Within ML-HSE06, trigonal Nb₂ScRb₃O₈ (P3̄m1, trigonal) is found to have an estimated band gap of 5.68 eV.
tetragonal MoSnHfO₆ (P4₂nm, tetragonal) was studied in ML-HSE06, where its estimated band gap equals 1.76 eV.
Within ML-r²SCAN+rVV10 with HSE06 band edges, a Ni-on-Zn substitution in kesterite-type ZnCu₂GeTe₄ (Δμ at the growth limit of lowest defect ΔH_f) (remark: further charges may be stable) is found to have a ΔH_f (E_F = E_VBM + E_g/2) of 0.53 eV.
Within ML-r²SCAN+rVV10, glassy Si₀.₄₆Y₀.₂₈Al₀.₂₆O₁.₇₃ (remark: a learned potential made the glass) is found to have an elastic modulus of 94 GPa.